Learned estimates of DFT results for possibly hypothetical materials:

Calculations on VBiTeO6 [P-31c] with ML-r2SCAN shifted to the HSE06 gap yield a birefringence (λ = 589 nm) of 0.237. With ML-r2SCAN+rVV10 shifted to the HSE06 gap, we obtain for CsCuPTe2Se [P21/c] a birefringence (λ = 589 nm) of 0.69. With ML-r2SCAN+rVV10 shifted to the HSE06 gap, we obtain for LiRePH2Cl11 [I41/acd] a birefringence (λ = 589 nm) of 0.113. Calculations on K2Ba12PaSn3Te18 [C2/m] with ML-r2SCAN+rVV10 shifted to the HSE06 gap yield a birefringence (λ = 589 nm) of 0.107. With ML-r2SCAN+U shifted to the HSE06 gap, we obtain for ZnMo(PO4)2 [P-1] a birefringence (λ = 589 nm) of 0.183. With ML-r2SCAN shifted to the HSE06 gap, we obtain for Sr13Nb4O23 [C2] a birefringence (λ = 589 nm) of 0.0213. Calculations on Zn16Hf7RuO32 [C2/m] with ML-r2SCAN shifted to the HSE06 gap yield a birefringence (λ = 589 nm) of 0.076. Calculations on NiSr3Se4 [P4/mmm] with ML-r2SCAN+rVV10 shifted to the HSE06 gap yield a birefringence (λ = 589 nm) of 0.39. Calculations on Ba2Bi2O2S3 [C2/m] with ML-r2SCAN shifted to the HSE06 gap yield a birefringence (λ = 589 nm) of 1.08. With ML-r2SCAN shifted to the HSE06 gap, we obtain for ordered CaSi0.25Sn0.25Ge0.5P2 [P1] a birefringence (λ = 589 nm) of 0.216. Calculations on Cs3PtIn3O8 [R-3m] with ML-r2SCAN shifted to the HSE06 gap yield a birefringence (λ = 589 nm) of 0.139. With ML-r2SCAN+rVV10 shifted to the HSE06 gap, we obtain for Sr3MgF2Cl6 [C2/m] a birefringence (λ = 589 nm) of 0.027. Calculations on FrCeF5 [P21/c] with ML-r2SCAN shifted to the HSE06 gap yield a birefringence (λ = 589 nm) of 0.058. With ML-r2SCAN+rVV10 shifted to the HSE06 gap, we obtain for (NH4)(N3O4) [P21/c] a birefringence (λ = 589 nm) of 0.43. Calculations on CdVO3 [Pnma] with ML-r2SCAN+U yield a birefringence (λ = 589 nm) of 0.238. Calculations on C8H17ClN2 [P21] with ML-r2SCAN+rVV10 shifted to the HSE06 gap yield a birefringence (λ = 589 nm) of 0.029. Calculations on CsNaReH9 [Pnma] with ML-r2SCAN shifted to the HSE06 gap yield a birefringence (λ = 589 nm) of 0.0077. Calculations on NdInSe3 [C2/m] with ML-r2SCAN+rVV10 shifted to the HSE06 gap yield a birefringence (λ = 589 nm) of 0.30. Calculations on Cs7AsTe2 [P63/mmc] with ML-r2SCAN+rVV10 shifted to the HSE06 gap yield a birefringence (λ = 589 nm) of 0.229. Calculations on Cu2Cl2TeS3 [C2] with ML-r2SCAN shifted to the HSE06 gap yield a birefringence (λ = 589 nm) of 0.98. With ML-r2SCAN+rVV10 shifted to the HSE06 gap, we obtain for Rb3TlCl6 [P21/c] a birefringence (λ = 589 nm) of 0.0067. With ML-r2SCAN+rVV10 shifted to the HSE06 gap, we obtain for C13H13BrCuP2O2 [P-1] a birefringence (λ = 589 nm) of 0.27. Calculations on CsBiBe2Cl8 [R-3] with ML-r2SCAN+rVV10 shifted to the HSE06 gap yield a birefringence (λ = 589 nm) of 0.0126. With ML-r2SCAN+U+rVV10 shifted to the HSE06 gap, we obtain for MgV2CrCd2Br12 [P3m1] a birefringence (λ = 589 nm) of 0.064.